Estimated by a model fitted to DFT

At the surrogate r2SCAN+rVV10 level, monoclinic TaSe3(001) on orthorhombic GeAsSe(001) (remark: this method failed a lab check: work of separation) shows a work of separation of 0.25 J/m².
According to surrogate r2SCAN+rVV10, hexagonal PtSn(10-10) on tetragonal Ta2B(001) has a work of separation of 3.07 J/m².
At the surrogate r2SCAN+rVV10 level, I4/mmm Y2BiO2(101) on P-6m2 MoP(10-11) shows a work of separation of 1.66 J/m².
According to surrogate r2SCAN+rVV10, orthorhombic PdGe(111) on Ruddlesden-Popper Ba2ZrS4(001) (remark: this method failed a lab check: work of separation) has a work of separation of 0.96 J/m².